Estimated by a model fitted to DFT

compound, space group, system, functional, remark, result
baddeleyite (ZrO2), -, Si on the Zr sublattice next to one Al atom in place of a host Zr atom, ML-estimated HSE06, -, binding energy for all-neutral constituents 0.79 eV
rutile GeO2, -, As occupying one Ge site and the C-on-Ge substitution on neighbouring sites, estimated HSE06, -, binding energy of the -1 complex 0.94 eV
wurtzite ZnO, P63mc, chlorine on the oxygen site next to indium substituting for zinc, estimated HSE06, -, charge-neutral pair binding energy -0.79 eV
bixbyite Sc2O3, -, W on Sc's site next to Zn on Sc's site, ML-HSE06, shallow levels aren't counted, -2/-3 charge-state transition energy above the VBM 5.59 eV